formula; space group; case; functional; remark; result
Cs₃SnBi₃O₈; C2/m; -; ML-HSE06 with spin-orbit coupling where it matters, over all directions; -; electron effective mass 0.67 m_0
CaCO3; C2/m; -; ML-HSE06; -; predicted energy band gap 6.68 eV
Ca2SnS4; Pnma; (001) surface, from the bulk band edges; ML-r²SCAN+rVV10; -; valence band maximum below the vacuum level 6.21 eV
Gd6CoTe2; P-62m; -; ML-r²SCAN+rVV10; -; unscreened plasma frequency 1.95 eV
trifluorosulfonium tetrafluoroborate; P23; -; ML-r²SCAN+rVV10; -; electron effective mass 12.1 m_0
Si2TcO6; Pnnm; (13-1) surface; ML-r²SCAN; -; surface formation energy 1.23 J/m^2
cadmium selenide; Ama2; -; ML-HSE06; -; predicted energy band gap 1.54 eV
Sc2PtZr; P4/mmm; (102) surface; ML-r²SCAN; -; surface formation energy 1.40 J/m^2
Pnma IrSi(010) on P21 HfZrO4(001) [ferroelectric hafnia (100)]; -; -; ML-r²SCAN+rVV10 with HSE06 band edges; this method failed a lab check; Schottky barrier height for electrons 1.44 eV
ReP₂O₇; Pc; -; ML-r²SCAN; -; electron effective mass 6.1 m_0
glassy TaLaBSrOx (Ta:La:B:Sr = 44:27:25:4); -; -; ML-r²SCAN+rVV10; a learned potential made the glass; modulus of elasticity 77 GPa
Ta₃AgSi₅; C2; (201) surface plane; ML-PBEsol; -; vacuum work function 4.46 eV
c-BN(110)–Tb interface; -; -; ML-r²SCAN with HSE06 band edges; "this method failed a lab check; 4f levels left out"; Schottky barrier height for electrons 2.93 eV
AlF3; R-3c; Ti on Al's site; ML-HSE06; further charges may be stable; (0/-) charge transition level above the VBM 8.33 eV
crystalline ScMgN₂ gate on a-ZrO₂; -; -; ML-r²SCAN; a learned potential made the glass; unrelaxed interfacial separation energy per unit area 3.41 J/m^2
Zn₂TeSe; Pna2₁; substitutional F on the Se site, in the growth environment that most promotes this defect; ML-r²SCAN+rVV10 with HSE06 band edges; further charges may be stable; formation energy for EF in the middle of the band gap 1.50 eV